# Surrogate-model predictions for real and hypothetical materials

We ran an ML model of a dielectric-dependent hybrid+SOC on a LaScO3/PbZrO3 heterostructure, (001) orientation, at the in-plane lattice constant of SrZr0.25Hf0.75O3 (remark: this method failed a lab check) and found that its Ec(second layer) - Ec(first layer) is -1.88 eV. When the (0 4 1) face of Co2AlB2 (Cmmm) is calculated with ML-RPBE, the N adsorption energy (RPBE) is -0.28 eV. We ran ML-HSE06+D3 on Rb8Li4Ga3AlAs8 (C2) and found that its heat of formation is -0.65 eV atom⁻¹. When TiRe(100) deposited on VP(10-10) is calculated with ML-r2SCAN+rVV10 (remark: this method failed a lab check), the separation work is 4.75 J m-2. When an In0.375Al0.25Ga0.375N/CdZnO (Cd fraction 0.1875) heterostructure, (10−10) orientation, at the in-plane lattice constant of GaN is calculated with ML-HSE06+SOC (remark: this method failed a lab check), the Ev(first layer) - Ev(second layer) is -0.01 eV. We ran ML-DFT (PBEsol) on SrTiMn4 (P63mc) and found that its predicted bandgap is 0.00 eV. When LiGeF3 (R-3) is calculated with ML-r2SCAN+rVV10, the average electron effective mass is 1.28 m_e. We ran ML-r2SCAN+rVV10 on Cs3AsSe3 (P213) and found that its G is 5.5 GPa. We ran ML-DFT (r2SCAN) on the (01-18) face of Ca8Al4CuAu6 (P3m1) and found that its surface energy γ is 0.81 J m-2. When Sr4CaFe2O6S2 (P-4m2) is calculated with ML-DFT (r2SCAN), the high-frequency dielectric constant is 4.56. When Nb3Mo5N7F4 (P2/m) is calculated with ML-DFT (r2SCAN), the heat of formation is -1.35 eV atom⁻¹. When MgPtV2O8 (C2/m) is calculated with ML-r2SCAN and r2SCAN+rVV10, the static k value is 9.2.